Surrogate-model predictions

| Formula | Space group | Case | Functional | Remark | Result |
|---|---|---|---|---|---|
| HfZrO4 | Pc | Be on Zr's site next to interstitial H, an ordered alloy | surrogate HSE06 | shallow levels aren't counted | (−1/−3) level relative to the valence band maximum 4.6 eV |
| wurtzite gallium nitride | - | N–Be defect pair (N<sub>i</sub>–Be<sub>Ga</sub>) | estimated HSE06 | shallow levels aren't counted | (+2/+1) level's depth below the conduction band minimum 2.33 eV |
| zinc blende aluminum arsenide | - | Ti–O defect pair (Ti<sub>Al</sub>–O<sub>As</sub>) | surrogate HSE06 | - | association energy for O<sub>As</sub><sup>×</sup> + Ti<sub>Al</sub><sup>×</sup> ⇌ (O<sub>As</sub>–Ti<sub>Al</sub>)<sup>×</sup> (positive = bound) 1.05 eV |
| ordered zinc blende Si<sub>0.5</sub>Ge<sub>0.5</sub> | - | La hopping between interstitial positions, triply positive | ML-estimated r²SCAN | - | migration barrier 1.46 eV |
| zinc blende indium phosphide | - | diffusion of the Al<sub>In</sub>-V<sub>In</sub> complex, triply negative | surrogate r²SCAN | - | migration barrier 2.24 eV |
| C | Fd-3m | B migration by the interstitial mechanism, diamond-cubic, charge -2 | ML-HSE06 | - | migration barrier 1.62 eV |
| cubic boron arsenide | F-43m | K–Si defect pair (K<sub>i</sub>–Si<sub>B</sub>) | ML-estimated HSE06 | - | association energy for neutral pair from neutral constituents (positive = bound) -0.01 eV |
| cubic scandium oxide | Ia-3 | F–Ba defect pair (F<sub>O</sub>–Ba<sub>Sc</sub>) | surrogate HSE06 | shallow levels aren't counted | (+2/+1) level's depth below the conduction band minimum 5.04 eV |
| h-BN | P63/mmc | Mg on B's site next to Re on B's site | ML-HSE06 | - | association energy for Mg<sub>B</sub>′ + Re<sub>B</sub>′ ⇌ (Mg<sub>B</sub>–Re<sub>B</sub>)′′ (positive = bound) 0.08 eV |
| zinc blende gallium antimonide | - | diffusion of the Zr<sub>Ga</sub>-V<sub>Ga</sub> complex, doubly negative | surrogate r²SCAN | - | migration barrier 1.85 eV |
| alpha-quartz silica | - | H–Zn defect pair (H<sub>i</sub>–Zn<sub>Si</sub>) | ML-predicted HSE06 | shallow levels aren't counted | (0/−1) level's depth below the conduction band minimum 6.24 eV |
| anatase titanium dioxide | - | Mn hopping between interstitial positions, doubly positive | estimated r²SCAN | - | migration barrier 0.76 eV |
| monoclinic zirconia | P2<sub>1</sub>/c | O–Ga defect pair (O<sub>i</sub>–Ga<sub>Zr</sub>) | ML-HSE06 | shallow levels aren't counted | (+1/0) level relative to the valence band maximum 1.39 eV |
| wurtzite zinc oxide | P6<sub>3</sub>mc | Ta–Sn defect pair (Ta<sub>Zn</sub>–Sn<sub>Zn</sub>) | ML-predicted HSE06 | shallow levels aren't counted | (+5/+3) level relative to the valence band maximum 1.17 eV |
| magnesium oxide | Fm-3m | F–O defect pair (F<sub>i</sub>–O<sub>Mg</sub>) | ML-predicted HSE06 | shallow levels aren't counted | (+2/+1) level's depth below the conduction band minimum 6.46 eV |
| wurtzite AlN | P63mc | Sn on Al's site next to Zn on Al's site | ML-estimated HSE06 | - | association energy for neutral pair from neutral constituents (positive = bound) 4.39 eV |
| alpha-quartz germanium dioxide | P3<sub>1</sub>21 | Ge–Nb defect pair (Ge<sub>i</sub>–Nb<sub>Ge</sub>) | ML-HSE06 | shallow levels aren't counted | (+1/0) level relative to the valence band maximum 4.31 eV |
| β-silicon nitride | - | Sn–P defect pair (Sn<sub>Si</sub>–P<sub>Si</sub>) | ML-HSE06 | - | association energy for P<sub>Si</sub>′ + Sn<sub>Si</sub>′′ ⇌ (P<sub>Si</sub>–Sn<sub>Si</sub>)′′′ (positive = bound) -0.05 eV |
| diamond cubic Si | Fd-3m | interstitial Co next to interstitial Na | surrogate HSE06 | shallow levels aren't counted | (+1/0) level relative to the valence band maximum 1.02 eV |
| monoclinic HfO2 | P21/c | Ni on Hf's site next to interstitial F | surrogate HSE06 | - | association energy for Ni<sub>Hf</sub><sup>×</sup> + F<sub>i</sub><sup>×</sup> ⇌ (Ni<sub>Hf</sub>–F<sub>i</sub>)<sup>×</sup> (positive = bound) 1.04 eV |
| cubic ceria | - | Zr–Ni defect pair (Zr<sub>Ce</sub>–Ni<sub>Ce</sub>) | surrogate HSE06 | shallow levels aren't counted | (0/−1) level relative to the valence band maximum 1.44 eV |
| tetragonal strontium titanate | - | Sr–Li defect pair (Sr<sub>O</sub>–Li<sub>Sr</sub>) | ML-predicted HSE06 | - | association energy for Li<sub>Sr</sub>′ + Sr<sub>O</sub><sup>×</sup> ⇌ (Li<sub>Sr</sub>–Sr<sub>O</sub>)′ (positive = bound) 1.13 eV |
| alpha-alumina | - | Mn–Mg defect pair (Mn<sub>Al</sub>–Mg<sub>Al</sub>) | ML-HSE06 | - | association energy for Mg<sub>Al</sub><sup>×</sup> + Mn<sub>Al</sub><sup>••</sup> ⇌ (Mg<sub>Al</sub>–Mn<sub>Al</sub>)<sup>••</sup> (positive = bound) 0.6 eV |
| zinc-blende GaAs | F-43m | Al on Ga's site next to W on Ga's site | ML-estimated HSE06 | - | association energy for Al<sub>Ga</sub><sup>×</sup> + W<sub>Ga</sub><sup>•••</sup> ⇌ (Al<sub>Ga</sub>–W<sub>Ga</sub>)<sup>•••</sup> (positive = bound) -0.11 eV |